ML estimates for known or invented materials (not first-principles results).

ML-r2SCAN+rVV10 run on C14H12N2O2 [P21/c] finished: shear modulus = 6.2 GPa
ML-RPBE run on TaMoN [P4/nmm], (001) surface finished: adsorption energy of H by RPBE = -0.26 eV
ML-r2SCAN+rVV10 run on (331)-oriented Sr2AmVO6 surface [Fm-3m] finished: work function = 3.76 eV
ML-r2SCAN+rVV10 run on amorphous As50Ge3S47 (remark: a learned potential made the glass) finished: density = 3.43 g/cm³
ML-r2SCAN+rVV10 run on amorphous Ti43Ta36Nb21 oxide (remark: a learned potential made the glass) finished: Young's modulus = 95 GPa
ML-DFT-HSE06 run on magnesium sulfate (MgSO4) [P2/c], (001) slab, from the bulk band edges finished: ionization potential = 9.80 eV
ML-r2SCAN+rVV10 run on NaBa3In [P3121], neutral Na vacancy, Na-rich finished: defect formation energy = 0.44 eV
ML-DFT-r2SCAN run on SrGa2Sn3 [Pmn21] (remark: without LO-TO splitting) finished: top optical phonon = 205 cm⁻¹